AgCe2S4 (Fd-3m, #227) by ML-DFT (r2SCAN) => stiffness coefficient c44 17.4 GPa